Neural-network predictions for possibly hypothetical materials (not simulated directly):

## β-In0.25Ga1.75O3/β-Al0.5In0.5GaO3 on β-Al1.5In0.25Ga0.25O3(001)
an ML model of a dielectric-dependent hybrid + SOC results
remark: this method failed a lab check
CBO (β-Al0.5In0.5GaO3 relative to β-In0.25Ga1.75O3): 0.11 eV

## Si (111)/Zn2SiO4 (12-3-1) interface, lattice match 2
ML-r²SCAN+rVV10 results
remark: this method failed a lab check
W_sep: 2.07 J/m2

## (10-12)-oriented Y3As2S surface (space group P-3m1)
ML-r2SCAN meta-GGA results
surface energy per unit area: 0.71 J/m2

## AlSiPS (space group P3m1)
ML-r²SCAN+rVV10 results
electron effective mass m*: 0.52 m₀

## C14H12Cl2OS (space group P1)
ML-r2SCAN meta-GGA results
E_f: -0.09 eV atom⁻¹

## amorphous Ge14Si86
ML-r2SCAN meta-GGA results
remark: a learned potential made the glass
total dielectric constant (electronic + ionic): 14.9

## (11-20)-oriented CdAl4As4S surface (space group R3m)
an ML model of the study of adsorption in HSE06+D4 (starting from r²SCAN's structures) results
S* adsorption energy ΔE_ads (hybrid DFT, HSE06+D4): -0.25 eV

## interface between Mo (110) and bismite-type Bi2O3 (010)
ML-r²SCAN+rVV10 results
remark: this method failed a lab check
W_sep: 1.88 J/m2

## Cu6IrO8 (space group Immm)
ML-PBEsol+U results
optical permittivity ε_opt: 9.6

## NiPdPt4 (space group P4/mmm)
ML-r2SCAN meta-GGA results
unscreened plasma frequency: 6.89 eV

## Na3Co2FeO6 (space group C2/m)
ML-r²SCAN+U results
ε(0): 10.1

## (120)-oriented Mn2AlO4 surface (space group Pnma)
ML-r²SCAN+U results
ionization potential (IP): 5.09 eV

## La5In4Ge (space group P4/mmm)
ML-r2SCAN meta-GGA results
bulk modulus B: 52 GPa

## amorphous W65Ni35
ML-r2SCAN meta-GGA results
remark: a learned potential made the glass
mass density: 16.29 g/cm^3

## ScRh on GaSb(110)
ML-r2SCAN meta-GGA results
specific interfacial energy: 0.43 J/m2

## Rb3NpO4(OH)2·2H2O (space group P21/c)
ML-r²SCAN+U results
estimated bandgap: 2.23 eV

## amorphous Sb29Se47Zr24
ML-r²SCAN+rVV10 results
remark: a learned potential made the glass
E-modulus: 37.0 GPa

## Al0.8125Ga0.1875As/In0.375Ga0.625P on Hg0.1875Zn0.8125S(110)
ML-HSE06 + SOC results
remark: this method failed a lab check
CBO (In0.375Ga0.625P relative to Al0.8125Ga0.1875As): 0.22 eV

## Bi2Te3 monolayer/Pb (111) interface
ML-r²SCAN+rVV10 with HSE06 band edges results
remark: this method failed a lab check
E_c − E_F at the interface: -0.76 eV

## CaMgZn7Cd7S16 (space group Cm), V_Mg, at the defect's most favorable μ limit
ML-r²SCAN with HSE06 band edges results
remark: further charges may be stable
defect formation energy at mid-gap: 1.74 eV

## (010)-oriented Cd2BeTe3 surface (space group Cmc2_1)
ML-r²SCAN+rVV10 results
surface energy per unit area: 0.37 J/m2

## Cu2SnTe3 (010)/PdHg (110) interface
ML-r²SCAN+rVV10 results
remark: this method failed a lab check
W_sep: 1.01 J/m2

## Al8Cu4Ni9Rh3 (space group P2_1/m)
ML-r2SCAN meta-GGA results
bulk modulus B: 185 GPa

## hafnon (HfSiO4), Ti_Hf
ML-r2SCAN meta-GGA results
remark: further charges may be stable
(0/1-) CTL above the VBM: 3.91 eV